# Neural-network predictions for known or invented materials

ML-DFT-r2SCAN predicts that rhombohedral BaTa2O3(PO4)2 (#167) has a predicted aV (lowest direct gap) of -2.09 eV.

ML-r2SCAN+U+rVV10 predicts that Rb2Fe2Cl7 (Imma) has an energy of the lowest non-ferromagnetic order relative to the ferromagnetic state of -38 meV per magnetic atom.

ML-DFT-r2SCAN gives Ho7Bi (Fm-3m) an imaginary part of the relative permittivity at 633 nm of 16.1.

ML-DFT-r2SCAN gives orthorhombic PtCuTa2 (#63) an elastic modulus c13 of 181 GPa.

ML-DFT-r2SCAN gives monoclinic GeB2O5 (#14) an electron effective mass including polaronic renormalisation of 0.86 mₑ.

ML-r2SCAN shifted to the HSE06 gap gives monoclinic Sc2U2S7 (#8) an ideal solar cell efficiency for a 0.5 μm thick absorber with direct absorption only of 26.7 %.

ML-DFT-HSE06 gives tetragonal ZnPbMn2O6 (#99) a predicted Eg^SOC of 1.60 eV.

ML-DFT-r2SCAN predicts that monoclinic LiBa2IO6 (#12) has a gap to the next-higher conduction band of 2.30 eV.

ML-DFT-r2SCAN gives monoclinic Y2Mn7P10 (#12) an E-modulus of 167 GPa.

ML-r2SCAN+rVV10 gives H14C11BrNO5 (C2/c) a Debye temperature from the mean phonon frequency of 2153 K.

ML-r2SCAN + SOC gives Li2Br3Cl3O16 (P1) a spin-splitting strength α in the conduction band of 0.0968 eV Å.

ML-r2SCAN+rVV10 gives a palmierite-type barium orthovanadate (0001)/orthorhombic potassium triselenide (110) stack a minimum distance across the interface d_min of 2.78 angstrom.